Estimates for ideal, clean interfaces

| Crystal | Functional | Remark | Result |
|---|---|---|---|
| cubic TbZn (110)/tetragonal V3B2 (110) interface | estimated r²SCAN+rVV10 | - | separation work 3.57 J/m2 |
| cubic AgI (110)/cubic ScNiBi (100) interface | estimated r²SCAN+rVV10 | - | separation work 1.05 J/m2 |
| cubic RuAl (110)/tetragonal ZnSb2O6 (100) interface | estimated r²SCAN+rVV10 | this method failed a lab check: work of separation | separation work 2.72 J/m2 |
| cubic CoSi2 (111)/orthorhombic ScGe (010) interface | estimated r²SCAN+rVV10 | - | separation work 2.23 J/m2 |
| cubic RuAl (100)/orthorhombic CuSbS2 (001) interface | estimated r²SCAN+rVV10 | this method failed a lab check: work of separation | separation work 3.53 J/m2 |
| hexagonal NbGe2 (10-10)/cubic Rb2SnCl6 (110) interface | estimated r²SCAN+rVV10 | this method failed a lab check: work of separation | separation work 1.2 J/m2 |
| Zr(0001) on ZrSi(111) (FeB structure) | estimated r²SCAN+rVV10 | this method has passed no lab check, and failed one on pairs that react | ideal work of separation (W_sep) 3.4 J/m2 |
| W (110) (Im-3m)/rhombohedral Fe2O3 (01-12) interface | estimated r²SCAN+rVV10 | this method failed a lab check: work of separation | separation work 2.59 J/m2 |